ML estimates (not first-principles results):

[ML-DFT-r2SCAN] non-crystalline 70.1Al₂O₃·16.8Ta₂O₅·13.1SiO₂ (remark: a learned potential made the glass): energy of formation per atom = -3.07 eV/atom
[ML-DFT-r2SCAN] amorphous Si90La10 oxynitride with 16% N (remark: a learned potential made the glass): energy of formation per atom = -2.63 eV/atom
[ML-DFT-r2SCAN] non-crystalline 80.6SiO₂·7.5La₂O₃·11.8SrO (remark: a learned potential made the glass): energy of formation per atom = -3.08 eV/atom
[ML-DFT-r2SCAN] amorphous Mg82Si14Al2Ti2 oxide (remark: a learned potential made the glass): energy of formation per atom = -2.86 eV/atom
[ML-r2SCAN+D3] amorphous Ge18Sb8Te52Se22 (remark: a learned potential made the glass): energy of formation per atom = -0.01 eV/atom
[ML-DFT-r2SCAN] non-crystalline Si₀.₉₅La₀.₀₅O₁.₁₁₄N₀.₅₇₄ (remark: a learned potential made the glass): energy of formation per atom = -2.22 eV/atom
[ML-DFT-r2SCAN] amorphous Al67Mg17Sc8Si8 oxide (remark: a learned potential made the glass): energy of formation per atom = -3.12 eV/atom
[ML-DFT-r2SCAN] non-crystalline 67.7SiO₂·24.7MgO·5.4Ta₂O₅·2.2La₂O₃ (remark: a learned potential made the glass): energy of formation per atom = -2.95 eV/atom
[ML-DFT-r2SCAN] non-crystalline Al₀.₆Si₀.₃₁Y₀.₀₉O₁.₁₀₃N₀.₃₆₈ (remark: a learned potential made the glass): energy of formation per atom = -2.60 eV/atom
[ML-DFT-r2SCAN] amorphous Si60La40 oxynitride with 20% N (remark: a learned potential made the glass): energy of formation per atom = -2.87 eV/atom
[ML-DFT-r2SCAN] non-crystalline 36.5Al₂O₃·38SrO·9.5Ta₂O₅·16.1SiO₂ (remark: a learned potential made the glass): energy of formation per atom = -3.17 eV/atom
[ML-DFT-r2SCAN] non-crystalline Al₀.₆₆Si₀.₃₄O₁.₂₁₅N₀.₃₀₄ (remark: a learned potential made the glass): energy of formation per atom = -2.62 eV/atom